{"formula": "P4/nmm PbBrF(001) on Imma Zn2SnO4(100) [spinel (110)]", "xc": "ML-r2SCAN+rVV10", "remark": "this method failed a lab check", "work of interfacial separation [J m⁻²]": 0.7}
{"formula": "Au2Ga–AlGaN2 (000-1) interface", "xc": "ML-r2SCAN", "interface energy E_int [J m⁻²]": 1.3}
{"formula": "melt-quenched amorphous Sn–As–Sb–Te (6 at.% Sn, 39 at.% As, 6 at.% Sb and 49 at.% Te)", "xc": "ML-r2SCAN with HSE06's shift", "remark": "a learned potential made the glass; this method failed a lab check", "predicted band gap energy by the Tauc method [eV]": 0.5}
{"formula": "interface of Al0.75Ga0.25As0.375P0.4375Sb0.1875 with ZnS0.75Se0.0625Te0.1875, strained to Zn0.4375Cd0.5625Se (001)", "xc": "ML-HSE06+SOC", "remark": "this method failed a lab check", "conduction band discontinuity ΔEc (positive if higher in ZnS0.75Se0.0625Te0.1875) [eV]": -0.1}
{"formula": "melt-quenched amorphous Si–As–Sb–Te (10 at.% Si, 10 at.% As, 15 at.% Sb and 65 at.% Te)", "xc": "an ML model of a learned potential", "density [g/cm3]": 5.4}
{"formula": "TiPt8–GaN (000-1) interface", "xc": "ML-r2SCAN", "interface energy E_int [J m⁻²]": 0.7}
{"formula": "Hf3Mg2Sc2", "sg": "Cmmm", "xc": "ML-r2SCAN", "shear modulus μ [GPa]": 36}
{"formula": "melt-quenched amorphous AlCaSiOx (Al:Ca:Si = 58:36:6)", "xc": "ML-r2SCAN with HSE06's shift", "remark": "a learned potential made the glass; this method failed a lab check", "predicted band gap energy by the Tauc method [eV]": 5.5}
{"formula": "Sb (0001) on top of AgIn5Se8 (001)", "xc": "ML-r2SCAN+rVV10 with HSE06 band edges", "remark": "this method failed a lab check", "ΦBn [eV]": -0.1}
{"formula": "PbHgCu2O4", "sg": "P-42m", "xc": "ML-r2SCAN+rVV10", "formation energy from the elements [eV atom⁻¹]": -0.7}
{"formula": "Cu2Ba3O7", "sg": "I4/mmm", "case": "(001) surface", "xc": "ML-r2SCAN", "electron work function [eV]": 3.3}
{"formula": "C5H14AsNO4", "sg": "P21", "case": "H on C's site, in the growth that favours it most", "xc": "ML-r2SCAN with HSE06 band edges", "remark": "further charges may be stable", "E_form (EF at midgap) [eV]": 1.3}